Surrogate-model predictions for known or invented materials

formula	space group	functional	r2SCAN gap with the coupling [eV]
FrKBr2	R-3m	ML-r2SCAN+SOC	4.51
LaIn7Te16Au7	I-42m, tetragonal	ML-r2SCAN+SOC	0.10
ScSeF	C2/m, monoclinic	ML-r2SCAN+SOC	1.79
LuScH2Br4	C2/c	ML-r2SCAN+SOC	2.97
SnMo31S64	P-6m2	ML-r2SCAN+SOC	0.28
Sr3P2	I-42d, tetragonal	ML-r2SCAN+SOC	1.44
N7H5Cl2S2Re	P2_1/m, monoclinic	ML-r2SCAN+SOC	1.75
InHfSbO6	P-31c	ML-r2SCAN+SOC	2.98
MgOsH8	I-4, tetragonal	ML-r2SCAN+SOC	3.98
C10Li7BrN2O2	P-1, triclinic	ML-r2SCAN+SOC	2.21
CaZr3O4F6	Fm-3m	ML-r2SCAN+SOC	5.04
Fr4HBr3	Cmmm, orthorhombic	ML-r2SCAN+SOC	3.32
Na2MgGe	P6_3/mmc, hexagonal	ML-r2SCAN+SOC	0.14
Ag5S3	P1, triclinic	ML-r2SCAN+SOC	0.32
Rb2PH	Pnma, orthorhombic	ML-r2SCAN+SOC	1.53
CsHfF5	Immm, orthorhombic	ML-r2SCAN+SOC	7.51